Li₆₀Ta₁₁AsO₆₀ (space group C2/m, #12) by ML-r2SCAN and HSE06 => high-frequency dielectric constant ε∞ 3.2
BaCu(CO₃)F₂ (space group Pbcm, #57), neutral V_F center, F-rich limit by ML-DFT (r2SCAN) => formation enthalpy 4.1 eV
V3Bi4 (space group C2/m) by ML-DFT (r2SCAN) => estimated energy gap 0.0 eV
MgIr₂/Si(001) metal-semiconductor junction by ML-r2SCAN with HSE06 band edges (remark: this method failed a lab check) => barrier height ΦBn 0.6 eV